LiBa4KO4(CO3)2 (I-42m) by ML-HSE06 => high-frequency dielectric constant ε∞ 2.97
rhombohedral GaBiO3 (R3m) by ML-HSE06 => high-frequency dielectric constant ε∞ 4.88
Zn2BeO2Se (Cmc21) by ML-r2SCAN => r2SCAN high-frequency relative permittivity 4.68
monoclinic MnCa3Si2O8 (P2_1/c) by ML-HSE06 => high-frequency dielectric constant ε∞ 2.99
orthorhombic ordered CuTe0.5Se0.5S (Cmc2_1) by ML-r2SCAN => high-frequency dielectric constant ε∞ 12.7
As2Zr2O7 (C2/m) by ML-r2SCAN => r2SCAN high-frequency relative permittivity 4.08
trigonal GeSb2I2F16 (P3m1) by ML-r2SCAN and r2SCAN+rVV10 => high-frequency dielectric constant ε∞ 2.34
tetragonal Zr2Cu2O5 (P4/mbm) by ML-HSE06, on the structure from r2SCAN+U => high-frequency dielectric constant ε∞ 4.84
monoclinic MnCePb2O6 (C2/m) by ML-PBEsol+U, on the structure from r2SCAN+U => high-frequency dielectric constant ε∞ 8.6
trigonal Hg2AgPO4 (P3m1) by ML-r2SCAN => r2SCAN high-frequency relative permittivity 5.00
Ba4Sn5TiO16 (Cm) by ML-r2SCAN => r2SCAN high-frequency relative permittivity 4.07
cubic Re2NiO8 (P2_13) by ML-HSE06 => high-frequency dielectric constant ε∞ 2.89
triclinic InNaTeSe (P-1) by ML-r2SCAN and r2SCAN+rVV10 => high-frequency dielectric constant ε∞ 5.85
orthorhombic Al2MgLi2Ge3Se3S7 (Pnma) by ML-HSE06 => high-frequency dielectric constant ε∞ 4.95
rhombohedral Sn3Sr14As12 (R3) by ML-r2SCAN and r2SCAN+rVV10 => high-frequency dielectric constant ε∞ 9.4
monoclinic HfNpBa2O6 (C2/m) by ML-HSE06 => high-frequency dielectric constant ε∞ 4.19
MgZnIn4Sn2N8 (Pm) by ML-r2SCANh => high-frequency dielectric constant ε∞ 6.50
monoclinic C5H11AgNS6 (Cc) by ML-r2SCAN+U+rVV10 and HSE06 => high-frequency dielectric constant ε∞ 3.85
rhombohedral Ti3TaRbSi2O12 (R3) by ML-r2SCAN+U and HSE06 => high-frequency dielectric constant ε∞ 3.85
LiBa4GaSb4 (P4/nbm) by ML-r2SCAN => r2SCAN high-frequency relative permittivity 9.8
MgTiN2 (Fd-3m) by ML-HSE06 => high-frequency dielectric constant ε∞ 9.0
orthorhombic MnLi2SiS4 (Pna2_1) by ML-HSE06 => high-frequency dielectric constant ε∞ 4.19
monoclinic Cu2Ga3AlTe2S5 (P2_1) by ML-r2SCAN and HSE06 => high-frequency dielectric constant ε∞ 6.62
Cd5Te4S (R3m) by ML-r2SCAN => r2SCAN high-frequency relative permittivity 7.26
orthorhombic Na3PO4 (Pmn2_1) by ML-HSE06 => high-frequency dielectric constant ε∞ 2.15
monoclinic Zn3BO5H2F (P2_1/m) by ML-r2SCAN => high-frequency dielectric constant ε∞ 2.90
tetragonal SnZr3O8 (I-42m) by ML-r2SCAN => high-frequency dielectric constant ε∞ 4.95
triclinic Sc2La4Ca3GeO14 (P-1) by ML-r2SCAN => r2SCAN high-frequency relative permittivity 4.27
Zr2As2O9 (Cmcm) by ML-HSE06 => high-frequency dielectric constant ε∞ 3.25
orthorhombic Ta3LaO9 (Cmcm) by ML-HSE06 => high-frequency dielectric constant ε∞ 4.62
CaO2 (Cmcm) by ML-r2SCAN+U and PBEsol+U => high-frequency dielectric constant ε∞ 3.36
rhombohedral Ti2BiCsO6 (R3m) by ML-r2SCAN => r2SCAN high-frequency relative permittivity 4.90